Estimates for ideal, clean interfaces

F-43m BAs(100) covered by Fm-3m KI(100) was studied in surrogate r2SCAN+rVV10, where its work of separation equals 0.37 J/m2.
Within surrogate r2SCAN+rVV10, R-3c ZnCO<sub>3</sub>(10-14) covered by Pm-3n V<sub>3</sub>Ge(100) (remark: this method failed a lab check: work of separation) is found to have a work of separation of 1.2 J/m2.